Machine-learning estimates, not calculations

1. orthorhombic Sr$_{2}$Sn(100) with a D03 LaMg$_{3}$(100) overlayer: ML-predicted r2SCAN+rVV10 (remark: this method failed a lab check: work of separation) work of separation 1.09 J/m²
2. orthorhombic Ru$_{4}$Si$_{3}$(001) with a CrB-type NiB(110) overlayer: ML-predicted r2SCAN+rVV10 work of separation 4.17 J/m²
3. rhombohedral NaLuS$_{2}$(0001) with an orthorhombic Sr$_{2}$PdO$_{3}$(001) overlayer: ML-predicted r2SCAN+rVV10 work of separation 0.73 J/m²
4. P6/mmm FeSn(20-21) on Fm-3m ScS(100): ML-predicted r2SCAN+rVV10 work of separation 1.09 J/m²
5. hexagonal CuS(0001) with an orthorhombic BaPd(111) overlayer: ML-predicted r2SCAN+rVV10 work of separation 1.66 J/m²
6. tetragonal Nb$_{5}$Se$_{4}$(100) with a hexagonal Nb$_{3}$S$_{4}$(10$\bar{1}$0) overlayer: ML-predicted r2SCAN+rVV10 work of separation 1.69 J/m²
7. rhombohedral LaCuO$_{2}$(01$\bar{1}$2) with an orthorhombic InS(100) overlayer: ML-predicted r2SCAN+rVV10 work of separation 0.5 J/m²
8. tetragonal Zr$_{3}$GeO$_{8}$(001) with a cubic AcH$_{2}$(111) overlayer: ML-predicted r2SCAN+rVV10 (remark: this method failed a lab check: work of separation) work of separation 1.93 J/m²
9. P63/mmc Zr(0001) on P63/mmc Hf(10-11): ML-predicted r2SCAN+rVV10 work of separation 3.84 J/m²
10. hexagonal Nb$_{3}$Se$_{4}$(10$\bar{1}$0) with a cubic PtAl(100) overlayer: ML-predicted r2SCAN+rVV10 work of separation 1.48 J/m²
11. rhombohedral NaRhO$_{2}$(10$\bar{1}$4) with a monoclinic MgV$_{2}$O$_{6}$(001) overlayer: ML-predicted r2SCAN+rVV10 work of separation 1.04 J/m²
12. Pm-3m TiRe(100) on Pbam Ca2SnO4(010): ML-predicted r2SCAN+rVV10 (remark: this method failed a lab check: work of separation) work of separation 3.35 J/m²